Surrogate-model predictions

crystal	functional	remark	work per unit area to separate the interface into two free surfaces [J m⁻²]
F-43m YNiBi(100) on P4mm BaTiO3(100)	surrogate r²SCAN+rVV10	-	1.67
film of hexagonal VB$_2$ (10$\bar{1}$1) on tetragonal MnF$_2$ (100)	surrogate r²SCAN+rVV10	this method failed a lab check: work of separation	0.94